Properties predicted by machine learning

ML-r2SCANh run on Mg₁₆MoTe₇O₄₀ (space group P1̄, #2) finished: estimated electronic band gap = 4.1 eV
ML-r2SCAN run on CuAg₈Au₁₄ (space group P1, #1) finished: estimated electronic band gap = 0.0 eV
ML-r2SCAN run on Pd₆Au₅S (space group Immm, #71) finished: estimated electronic band gap = 0.0 eV
ML-r2SCANh run on TaLaNiO₄ (space group I4mm, #107) finished: estimated electronic band gap = 0.6 eV
ML-r2SCAN run on BaCu₄P₁₀ (space group R3m, #160) finished: estimated electronic band gap = 0.4 eV
ML-r2SCAN+U run on BiNi₂BSb₂O₁₀ (space group P2₁/m, #11) finished: estimated electronic band gap = 2.8 eV
ML-r2SCAN run on Cu₃In (space group Pmmn, #59) finished: estimated electronic band gap = 0.0 eV
ML-r2SCAN+rVV10 run on Ba2AgGaN (space group P21/m) finished: estimated electronic band gap = 0.0 eV
ML-r2SCAN run on Pd₄Mn₄SnAs₃ (space group P4̄3m, #215) finished: estimated electronic band gap = 0.0 eV
ML-r2SCANh run on Cs₈CdIn₁₀ (space group P4/nnc, #126) finished: estimated electronic band gap = 0.9 eV
ML-r2SCAN run on Pa2AlGe2Br7 (space group P21/c) finished: estimated electronic band gap = 0.3 eV
ML-r2SCAN run on Zr₉Fe₁₅Co₂Si (space group C2/m, #12) finished: estimated electronic band gap = 0.0 eV
ML-r2SCAN run on NaBeP (space group Pnma, #62) finished: estimated electronic band gap = 1.9 eV
ML-r2SCAN run on Ti2NbNi (space group P42/mmc) finished: estimated electronic band gap = 0.0 eV
ML-LDA run on La₃YZn₂Co₄ (space group P2/m, #10) finished: estimated electronic band gap = 0.0 eV
ML-r2SCAN run on V₁₂Rh₃Ir (space group Pmmm, #47) finished: estimated electronic band gap = 0.0 eV
ML-r2SCAN+rVV10 run on SrLaCuTe₂Se (space group Cmcm, #63) finished: estimated electronic band gap = 1.0 eV
ML-r2SCAN run on Hf₃Te₂S₄ (space group C2/m, #12) finished: estimated electronic band gap = 0.5 eV
ML-PBEsol run on Cs₂Cu₂SnS₄ (space group Ibam, #72) finished: estimated electronic band gap = 1.1 eV
ML-r2SCAN run on Hf4V2ZnNi6 (space group Cmce) finished: estimated electronic band gap = 0.0 eV
ML-r2SCAN run on La₃Pt₄In₄ (space group Immm, #71) finished: estimated electronic band gap = 0.0 eV
ML-r2SCAN+rVV10 run on (ClO2)SbF6 (space group P2/c) finished: estimated electronic band gap = 2.8 eV
ML-r2SCAN+rVV10 run on K₂BeSiSe₄ (space group Fddd, #70) finished: estimated electronic band gap = 2.9 eV
ML-r2SCAN run on Pr₃As₄Si₄ (space group Immm, #71) (remark: 4f levels left out) finished: estimated electronic band gap = 0.0 eV
ML-r2SCAN+U+rVV10 run on palladium tetrafluoride (PdF₄) (space group P4₂/mnm, #136) finished: estimated electronic band gap = 1.1 eV
ML-r2SCAN run on Ca2La4ZnIr8 (space group R3m) finished: estimated electronic band gap = 0.0 eV
ML-r2SCAN+rVV10 run on Ba₃CaTi₄F₄ (space group C2/m, #12) finished: estimated electronic band gap = 0.0 eV
ML-PBEsol run on WCoPd (space group Imm2) finished: estimated electronic band gap = 0.0 eV
ML-r2SCAN+rVV10 run on BaSr₁₅Se₁₆ (space group Im3̄m, #229) finished: estimated electronic band gap = 2.6 eV
ML-r2SCAN run on NaSm₂Te₃ (space group P6̄2c, #190) (remark: 4f levels left out) finished: estimated electronic band gap = 0.0 eV
ML-r2SCAN run on DyOsSi₄ (space group Pbam, #55) (remark: 4f levels left out) finished: estimated electronic band gap = 0.0 eV
ML-r2SCAN run on ZrCdAsPdO₇ (space group P1̄, #2) finished: estimated electronic band gap = 0.8 eV